compound & symmetry & method & modulus of elasticity [GPa] \\
\hline
BaSc12Al6N9 & P-31m & ML-DFT (r2SCAN) & 187 \\
HAsTeO5 & P21/c & ML-r2SCAN+rVV10 & 58 \\
NbAl₉Mg₂ & Fm3̄m & ML-DFT (r2SCAN) & 107 \\
C₇H₉CuNO₇S₂ & P1̄ & ML-r2SCAN+rVV10 & 28.1 \\